Estimates, from a fitted model

compound | ML-estimated bandgap [electron volts]
CsYbEuSe3 | 1.99
Ag3AsSe4 | 0.93
CsPdI3 | 1.26
Co2MoSe6 | 0.71
Lu3ClO4 | 5.75
Rb0.2Li0.8VCuO4 (Imma, no. 74) | 2.09
P4/mnc FeI6K4 | 2.74
Cd4MgB2Se8 | 2.17
Rb2Pb0.9Ba0.1Cl6 | 2.88
Rb2Se0.25Te0.75 | 2.63
Ag0.1Cu1.9HgI4 | 1.91
Ba2.8Ca1.2Ge3S9Cl2 | 3.12
Al0.98In0.02P | 2.49
PrLaTe3 | 0.87
Ba4Bi6O13 | 2.69
Nd4TmLuO9 | 4.91
GdCd4B2.9Rh0.1O10 | 3.49
Bi2Te0.13Se2.87 | 0.41
Ba2LiTl3S5 | 1.81
Pb0.98Sr0.02F2 | 5.79
Al2Na2Bi2S3Cl8 | 2.49
Ta2Fe0.98Mn0.02O6 | 2.28
Cs3BSe3 (P21/c, no. 14) | 2.95
S6Bi6Br3PbF5 | 1.64